Surrogate-model predictions

4H-SiC, Na_C-Sn_Si complex; estimated HSE06 (remark: shallow levels aren't counted); ε(-1/-2) referenced to the valence band edge: 2.35 eV